# Approximate values from a learned model (not simulated directly)

Calculations on Al5BiLa5 (space group No. 147) with ML-r2SCAN yield an Im ε_inter at ħω = 5 eV of 7.19.
Calculations on C4FeHf3 (space group No. 71) with ML-r2SCAN yield an Im ε_inter at ħω = 5 eV of 9.2.
With ML-r2SCAN, we obtain for F2Mg3PtZr3 (space group No. 189) an Im ε_inter at ħω = 5 eV of 6.01.
Calculations on Y4GeS3 (space group P4/m) with ML-r2SCAN yield an Im ε_inter at ħω = 5 eV of 5.48.
With ML-r2SCAN, we obtain for AlBiGa2Ru (space group No. 123) an Im ε_inter at ħω = 5 eV of 10.9.
Calculations on Ba3Rh4Zn2 (space group No. 12) with ML-r2SCAN yield an Im ε_inter at ħω = 5 eV of 4.48.
Calculations on Nb3V3Ge2 (space group R3) with ML-r2SCAN yield an Im ε_inter at ħω = 5 eV of 10.7.
With ML-r2SCAN, we obtain for Al6Fe2Pt9Ti2 (space group No. 8) an Im ε_inter at ħω = 5 eV of 8.5.
Calculations on La2SnTe5 (space group No. 55) with ML-r2SCAN+rVV10 yield an Im ε_inter at ħω = 5 eV of 9.6.
Calculations on C4PdTi3 (space group No. 139) with ML-r2SCAN yield an Im ε_inter at ħω = 5 eV of 10.0.
Calculations on Al3B4Ni4SiTa14 (space group No. 35) with ML-r2SCAN yield an Im ε_inter at ħω = 5 eV of 11.1.
Calculations on CaMg6Zn3 (space group No. 186) with ML-r2SCAN yield an Im ε_inter at ħω = 5 eV of 1.66.